ML-r2SCAN+rVV10 gives Rb3TlSi2I8Cl4 [R-3m] (at 300 K) a specific-heat-weighted anharmonic phonon linewidth in percent of frequency of 7.50. ML-r2SCAN gives SrZn2Cd6Si2P18 [P2/m] (at 300 K) a specific-heat-weighted anharmonic phonon linewidth in percent of frequency of 1.97. ML-r2SCAN gives CuGeF6 [P-31c] (at 300 K) a specific-heat-weighted anharmonic phonon linewidth in percent of frequency of 2.59. ML-r2SCAN+rVV10 gives Ba3SrMg2Te6 [C2/m] (at 300 K) a specific-heat-weighted anharmonic phonon linewidth in percent of frequency of 3.36. ML-r2SCAN+U predicts that Cs6Mn3AgF18 [P2/c] (at 300 K) has a specific-heat-weighted anharmonic phonon linewidth in percent of frequency of 6.69. ML-r2SCAN+U gives FeCo2(PO4)2 [P21/c] (at 300 K) a specific-heat-weighted anharmonic phonon linewidth in percent of frequency of 2.03. ML-r2SCAN+rVV10 gives TlYS2 [R-3m] (at 300 K) a specific-heat-weighted anharmonic phonon linewidth in percent of frequency of 3.46. ML-r2SCAN+U gives Zn2MnSiO6 [P21/c] (at 300 K) a specific-heat-weighted anharmonic phonon linewidth in percent of frequency of 2.79. ML-r2SCAN+rVV10 gives Cd2In3Sn2B9P16 [F-43m] (at 300 K) a specific-heat-weighted anharmonic phonon linewidth in percent of frequency of 0.45. ML-r2SCAN gives BaMoO4 [I41/a] (at 300 K) a specific-heat-weighted anharmonic phonon linewidth in percent of frequency of 2.88. ML-r2SCAN gives Na2Pt(IO3)6 [R-3] (at 300 K) a specific-heat-weighted anharmonic phonon linewidth in percent of frequency of 3.03. ML-r2SCAN+U gives CaV(AsO4)2 [C2/m] (at 300 K) a specific-heat-weighted anharmonic phonon linewidth in percent of frequency of 3.32. ML-r2SCAN+U predicts that SrMnTl4Ag2F12 [I-4m2] (at 300 K) has a specific-heat-weighted anharmonic phonon linewidth in percent of frequency of 7.90. ML-r2SCAN predicts that Na3Y2(BO3)3 [Amm2] (at 300 K) has a specific-heat-weighted anharmonic phonon linewidth in percent of frequency of 6.16. ML-r2SCAN predicts that HoAu2(SeO4)4 [C2/m] (at 300 K) has a specific-heat-weighted anharmonic phonon linewidth in percent of frequency of 3.02. ML-r2SCAN+rVV10 gives Cs2Ba6Sb5HO [P-1] (at 300 K) a specific-heat-weighted anharmonic phonon linewidth in percent of frequency of 3.09.